{"compound": "La4Al6Co4Si9", "space_group": "Cmmm", "system": "Si and La on each other's sites, charge: 0", "method": "ML-r²SCAN", "energy to exchange two nearby atoms [eV]": 3.57}